Approximate values: calculated results with some random noise added.

The approximate HSE06 hybrid DFT data give the (1+/1-) transition level below the conduction band for Al on Zn's site next to a vacancy of In in InGaZnO4 (P2/m, an ordered alloy) (remark: Al_Zn–v_In(+1) can rearrange into a lower defect; the host may rearrange around Al_Zn–v_In(+1); Al_Zn–v_In can rearrange into a lower defect) as about 1.14 eV.
The predicted Eb (positive if bound) for neutral pair from neutral constituents for As_B–V_B in c-BAs, using approximate HSE06 hybrid DFT, is 2.06 eV.
The approximate HSE06 hybrid DFT value of the (1+/1-) transition level below the conduction band for Mg_Hf–H_i in m-HfO2 (remark: the host may rearrange around Mg_Hf–H_i(+1)) is about 4.5 eV.
The approximate r2SCAN meta-GGA prediction for the dopant–vacancy binding energy (positive for a bound pair) of diffusion of the Ni_Pt-V_Pt complex in Pt is 0.02 eV.
The approximate r2SCAN meta-GGA functional places the (2+/0) transition level above the valence band for F_O–P_Si in hafnon (HfSiO4) at about 3.07 eV.
Estimated (3-/4-) transition level above the valence band for vanadium on the Si site complexed with a Si monovacancy in 4H-SiC (P63mc) (remark: vanadium_Si–v_Si(-4) may not be converged; vanadium_Si–v_Si can rearrange into a lower defect) (approximate HSE06 hybrid DFT): about 3.4 eV.
Approximate r²SCAN (VASP, relaxed) ΔΦBn for silicon contacted by amorphous Co0.50Si0.50 (sample 4) with Sb in place of Si at site 1 of plane 2 (4 neighboring Si atoms): -0.4 eV.
Note on the In0.5Ga0.5As/InP(001) heterojunction: ΔEc (In0.5Ga0.5As relative to InP) with approximate r2SCAN meta-GGA is -0.24 eV.
For a system consisting of Al on Hf's site next to Ba on Hf's site in monoclinic HfO2 (P21/c), the approximate PBE0 Eb (positive if bound) for Al_Hf[1-] + Ba_Hf[2-] -> (Al_Hf-Ba_Hf)[3-] is 0.29 eV.
